Neural-network predictions for possibly hypothetical materials (not first-principles results)

We ran ML-DFT (r2SCAN) on Mn2FeGe [F-43m, cubic] and found that its Drude plasma frequency is 2.59 eV.

We ran ML-hybrid DFT (HSE06) on ScCrTeO6 [P-31c] and found that its electronic part of the relative permittivity (ε_el) is 4.15.

When a (102)-oriented AgAlO2 surface [I-42d, tetragonal] is calculated with ML-r2SCAN+rVV10, the surface energy per unit area is 1.49 J/m^2.

We ran an ML model of a dielectric-dependent hybrid with spin–orbit coupling on KNbO3/PbZrO3 on BiGa0.75In0.25O3(001) (remark: this method failed a lab check) and found that its E_v(first layer) - E_v(second layer) is -0.94 eV.

We ran ML-DFT (r2SCAN) on a-ZnO-SiO2-Ga2O3 (33.5 mol% SiO2 and 11.7 mol% Ga2O3, balance ZnO) (remark: a learned potential made the glass) and found that its static relative permittivity ε_r is 9.1.

When Fe71B11Y11Ti7 metallic glass is calculated with ML-DFT (r2SCAN) (remark: a learned potential made the glass), the ΔE_f is 0.06 eV/atom.

When Rb2PbCl6 [Fm-3m] (at 300 K) is calculated with ML-r2SCAN+rVV10, the lattice contribution to thermal conductivity in the isotopically pure limit is 0.53 W/(m·K).

We ran ML-hybrid DFT (HSE06) on Na4Al7Zn16Ag4BO32 [P-1] and found that its estimated VBM–CBM gap is 2.56 eV.

When TlSb9H20PdBr5Cl3 [Ccc2] is calculated with ML-hybrid DFT (HSE06), the estimated VBM–CBM gap is 1.79 eV.

We ran ML-hybrid DFT (HSE06) on the point defect Se_F in BaTaF7 [Pa-3, cubic] (remark: further charges may be stable) and found that its E(0/1−) - E_VBM is 4.96 eV.

When a (102)-oriented TiCr2Al4 surface [I4/mmm, tetragonal] is calculated with ML-DFT (r2SCAN), the WF is 4.28 eV.

We ran ML-r2SCAN+rVV10 on P-4m2 AlInP2(100) [zincblende (110)] on R-3m SrCN2(01-12) (remark: this method failed a lab check) and found that its work of interfacial separation is 1.15 J/m^2.

When RhSc on top of ZrO2, with 7 O/nm² at the interface is calculated with ML-DFT (r2SCAN) (remark: a learned potential made the glass), the unrelaxed work of separation is 4.09 J/m^2.

When Ti3Pt5 on GaN(10-10) is calculated with ML-r2SCAN with HSE06 band edges (remark: this method failed a lab check), the n-type barrier height is 0.71 eV.

We ran ML-DFT (r2SCAN) on Mg2Al2O5 [Cm, monoclinic] and found that its estimated VBM–CBM gap is 4.65 eV.

When the RuSb/Si(001) contact, with segregated Sb is calculated with ML-r2SCAN with HSE06 band edges (remark: this method failed a lab check), the n-type barrier height is 0.42 eV.

When Ag2MgGeSe4 [I-4] is calculated with ML-HSE06 with spin-orbit coupling where it matters, averaged at 300 K, over all directions, the HSE06 mean hole effective mass m_h* is 0.91 m₀.

When La on Ti's site in TiO2 [P21/c] is calculated with ML-r2SCAN with HSE06 band edges (remark: further charges may be stable), the E(0/1−) - E_VBM is 0.71 eV.

When R-3m BaGeF6(11-20) on P-3m1 CaCd2As2(0001) is calculated with ML-r2SCAN+rVV10 (remark: this method failed a lab check), the work of interfacial separation is 0.30 J/m^2.

We ran ML-r2SCAN+rVV10 on the (001) surface of Pt4CuSb3 [C2/m] and found that its WF is 4.70 eV.

When Fm-3m CoSi2(111) on P42/mnm SnO2(110) is calculated with ML-r2SCAN+rVV10 with HSE06 band edges (remark: this method failed a lab check), the n-type barrier height is -0.29 eV.

We ran ML-r2SCAN+rVV10 on amorphous Si30Al26La25Na19 oxide (remark: a learned potential made the glass) and found that its ΔE_f is -3.20 eV/atom.

We ran ML-r2SCAN+rVV10 on CaYBiS4 [P2/m] and found that its valence-band hole effective mass is 0.64 m₀.

We ran ML-DFT (r2SCAN) on a (151)-oriented Li2CaBr4 surface [Cmmm, orthorhombic] and found that its ionisation energy is 7.06 eV.

We ran ML-DFT (r2SCAN) on Eu2HoTaO6 [P21/c, monoclinic] (at 300 K) and found that its lattice contribution to thermal conductivity in the isotopically pure limit is 3.7 W/(m·K).

When the junction between In0.5Al0.1875Ga0.3125As and In0.3125Al0.6875As0.8125Sb0.1875, coherently strained to (001)-oriented InP is calculated with ML-HSE06 with spin–orbit coupling (remark: this method failed a lab check), the E_c(second layer) - E_c(first layer) is 0.62 eV.

We ran ML-r2SCAN and r2SCAN+rVV10 on MgC2O4·3H2O [P-1] and found that its ε_s is 4.39.

When a (11-2)-oriented Sr2Pd2Ge surface [C2/c, monoclinic] is calculated with ML-DFT (r2SCAN), the WF is 2.94 eV.

When the junction between Si1−xSnx (x = 0.03125) and Ge, coherently strained to (110)-oriented Si0.25Ge0.75 is calculated with ML-HSE06 with spin–orbit coupling (remark: this method failed a lab check), the E_c(second layer) - E_c(first layer) is 0.41 eV.

We ran ML-DFT (r2SCAN) on a (010)-oriented MgCdZnO3 surface [Cmc21, orthorhombic] (from the bulk band edges) and found that its ionisation energy is 6.25 eV.

When Sc5BiSb4 [Immm, orthorhombic] is calculated with ML-r2SCAN+rVV10, the estimated VBM–CBM gap is 0.00 eV.

We ran ML-DFT (r2SCAN) on Zr55Co34Ta11 metallic glass (remark: a learned potential made the glass; the modulus is about 15% above a fully relaxed glass's) and found that its tensile modulus is 83 GPa.